Surrogate-model predictions

ML-predicted HSE06 hybrid DFT gives the Co$_{C}$–Sn$_{C}$ complex in carbon (space group Fd$\bar{3}$m) a binding energy (energy cost of separating the pair) for Co$_{C}$′ + Sn$_{C}^{×}$ ⇌ (Co$_{C}$–Sn$_{C}$)′ of -0.11 eV.
estimated HSE06 hybrid DFT predicts that the Fe$_{i}$–O$_{i}$ complex in boron nitride (space group F$\bar{4}$3m) has a binding energy (energy cost of separating the pair) for Fe$_{i}^{••}$ + O$_{i}^{×}$ ⇌ (Fe$_{i}$–O$_{i}$)$^{••}$ of 1.12 eV.